Ca2Co2Si2N in C2/m, No. 12; ML-r2SCAN; Poisson's ratio 0.215
BaAu3GaS4 in Pbca, No. 61; ML-r2SCAN; vibrational contribution to the free energy at 600 K -191 meV atom⁻¹
La2Zn3Ca in Pmm2, No. 25; ML-r2SCAN; elastic constant C44 19.8 GPa
Te3I2Br4O3 in C2, No. 5; ML-r²SCAN+rVV10 and r²SCAN; effective g33 along the optimum direction 179 mV m/N